Machine-learning estimates, not calculations

[estimated r²SCAN+rVV10] Fm-3m NiSi2 (110)/Pnma GdAlO3 (001) stack (remark: this method failed a lab check: work of separation): work of separation = 1.2 J/m²
[estimated r²SCAN+rVV10] Fm-3m ZrN(100) on Fm-3m K2SnCl6(100) (remark: this method failed a lab check: work of separation): work of separation = 0.4 J/m²
[estimated r²SCAN+rVV10] Cmcm SrSn (010)/Pnma Li3PO4 (100) stack (remark: this method failed a lab check: work of separation): work of separation = 0.7 J/m²
[estimated r²SCAN+rVV10] Cmcm LaRh(010) on Fdd2 Y3Ge5(011): work of separation = 2.2 J/m²
[estimated r²SCAN+rVV10] Fm-3m Co2MnSi (111)/Pm-3m TbMg (111) stack: work of separation = 3.3 J/m²
[estimated r²SCAN+rVV10] Pnnm NiSb2 (010)/Pm-3m TiRu (110) stack: work of separation = 2.6 J/m²
[estimated r²SCAN+rVV10] P4_2/mnm MoO2 (001)/Fm-3m Rh (100) stack: work of separation = 2.5 J/m²
[estimated r²SCAN+rVV10] P-6m2 WC (10-10)/Pa-3 PtP2 (100) stack (remark: this method failed a lab check: work of separation): work of separation = 3.2 J/m²
[estimated r²SCAN+rVV10] P63/mmc Ti(0001) on P63/mmc Sc2O2S(0001) (remark: this method failed a lab check: work of separation): work of separation = 2.3 J/m²
[estimated r²SCAN+rVV10] Fm-3m PtSn2 (110)/Cmcm Nb2B3 (010) stack: work of separation = 2.8 J/m²
[estimated r²SCAN+rVV10] Pmmn TaNi3(010) on Fm-3m HoAs(100): work of separation = 2.7 J/m²
[estimated r²SCAN+rVV10] Ir (001) on TiSi (001) (remark: this method has passed no lab check, and failed one on pairs that react): work of separation = 4.9 J/m²